Estimated by a model fitted to DFT

Q: What does ML-estimated r²SCAN+rVV10 give for R-3m RbErO2(0001) on P212121 BaGeO3(001)?
A: The work of separation is 0.33 J/m².

Q: What does ML-estimated r²SCAN+rVV10 give for P6/mmm SrPd5(10-10) covered by P6/mmm ThIr5(10-10)?
A: The work of separation is 4.54 J/m².

Task: estimate the ML-estimated r²SCAN+rVV10 result for F-43m AlAs(110) covered by Pm-3m KMgF3(110).
Answer: work of separation 1.18 J/m²

Task: estimate the ML-estimated r²SCAN+rVV10 result for Pnma YCuS2(100) covered by C2 Ni5Ge3(100) (remark: this method failed a lab check: work of separation).
Answer: work of separation 1.27 J/m²